Learned estimates of DFT results for materials that may not exist:

With ML-DD-r2SCANH with spin-orbit coupling, we obtain for GaIn2SiP5 in Pmn21 a predicted E_gap of 1.6 eV.
With ML-DFT-r2SCAN, we obtain for Lu2Ca2As4Se2S5 in P-1 an electronic dielectric permittivity ε_el (r2SCAN meta-GGA) of 8.
With ML-r2SCAN+rVV10, we obtain for Pd8Hf(301) surface in I4/mmm a surface energy per unit area of 2.0 J/m².
Calculations on Fm-3m Ca(100) on Pnma YScO3(001), fit 2 with ML-r2SCAN+rVV10 with HSE06 band edges (remark: this method failed a lab check) yield a Schottky barrier to the conduction band of 2.0 eV.
With ML-r2SCAN+rVV10 with HSE06 band edges, we obtain for a DyH2(111)/NaLuS2(10-14) stack (remark: this method failed a lab check; 4f levels left out) a Schottky barrier to the conduction band of 0.3 eV.
Calculations on a TaB2(10-11)/SrN2O6(100) stack with ML-r2SCAN+rVV10 with HSE06 band edges (remark: this method failed a lab check) yield a Schottky barrier to the conduction band of 1.1 eV.
Calculations on RbSnIO6 in P6322 with ML-DFT-HSE06 yield an optical permittivity ε_opt of 2.8.
With ML-r2SCAN+rVV10, we obtain for SnAgNaTe2 in P4/nmm a compression modulus of 36 GPa.
Calculations on the N(O) defect in Sc4Ba3O9 in R-3m with ML-r2SCAN with HSE06 band edges (remark: further charges may be stable) yield a (−/0) CTL above the VBM of 1.8 eV.
With ML-r2SCAN+U, we obtain for Fe6Mn3Ti5Ge2O22 in Pm a compression modulus of 150 GPa.
With ML-DFT-r2SCAN, we obtain for a-ZrO2 with an Al3Sc overlayer (remark: a learned potential made the glass) an ideal work of separation with unrelaxed surfaces of 2.4 J/m².
With ML-DFT-HSE06, we obtain for Ga2CuAsSe2 in I-4m2 an optical permittivity ε_opt of 9.